Properties predicted by machine learning for known or invented materials:

rhombohedral LaRu2RhGa4 (No. 166), (10-11) facet
functional: ML-DFT-r2SCAN
oxygen adsorption energy calculated with the r²SCAN functional: -1.17 eV

orthorhombic HfNbB2 (No. 63), (100) facet
functional: ML-RPBE
RPBE adsorption energy of O: -2.41 eV